SrYLa2Ga4 (Amm2); ML-r²SCAN; least unscreened plasma energy over polarisations: 1.8 eV
BaZn2AgSi (I4mm); ML-r²SCAN; least unscreened plasma energy over polarisations: 4.2 eV